Estimates, from a fitted model

For each compound: ML-estimated band gap [electronvolts]; ML-estimated thermal conductivity κ [W/(m K)]; ML-estimated bulk modulus [GPa]; ML-estimated static dielectric constant; ML-estimated polycrystalline shear modulus [GPa]
InHg4As3.65Br2.35 1.55, 0.59, 29.3, 19.6, 13.8
Zn2Ge3S6 2.25, 1.95, 36.2, 14.4, 21.4
Cs2SnBr5.17Cl0.83 3.09, 0.496, 10.9, 7.2, 5.9
PrNbO4 4.52, 2.75, 132, 19.3, 51
Cs6Ho21S27.2O6.8Cl 2.86, 1.23, 58, 13.4, 30.3
BiBr0.75Cl0.25 0.39, 0.61, 21.1, 25.9, 7.6
Pmn21 Ag3As0.97Sb0.03S4 1.70, 0.391, 45.0, 9.6, 12.7
IrCoHo2O6 0.62, 3.14, 182, 15.7, 56
Cs2H2PtC3.99Si0.01N4O 3.39, 1.12, 15.0, 5.2, 6.7
NiC2S1.8O0.2N2 2.49, 4.91, 20.5, 6.1, 14.9
Na0.25TlAg0.75S 1.19, 0.322, 32.5, 32.0, 12.3
NdZnBr5 4.30, 0.52, 22.4, 8.9, 10.7
CoN2(SO)2 2.76, 3.37, 23.0, 5.8, 13.9
OsO1.9S0.1 0.80, 21.9, 281, 15.8, 105
BiRuS 0.52, 6.0, 117, 35.2, 73
SmCaAsO 1.84, 3.23, 80, 20.7, 45.0
SnCsN 1.32, 1.90, 28.2, 12.0, 15.8
P63/m In2B0.2Bi0.8P3O12 4.25, 2.32, 68, 10.3, 39.9
Ca3Al1.25Ga0.75P4 1.84, 2.35, 61, 15.7, 36.4
I41/amd Tb0.03Bi0.97VO4 2.68, 2.38, 94, 38.1, 35.3
Rb2HBiCl6 3.38, 0.411, 14.4, 9.9, 7.0
Lu2S4Sr 2.97, 2.17, 71, 13.2, 36.4
LaLiS2 3.08, 1.84, 54, 17.2, 30.2
CdCs2S2 3.54, 0.75, 20.7, 8.7, 9.1